Machine-learning estimates, not calculations

compound & symmetry & system & method & remark & result \\
\hline
baddeleyite-type hafnium oxide & - & Mg_Hf-Oᵢ complex & estimated HSE06 & shallow levels aren't counted & (+/0) thermodynamic transition level above the valence band edge 0.83 eV \\
alpha-alumina & R-3c, rhombohedral & P_Al-Ti_Al complex & surrogate HSE06 & shallow levels aren't counted & (4-/5-) thermodynamic transition level above the valence band edge 7.71 eV \\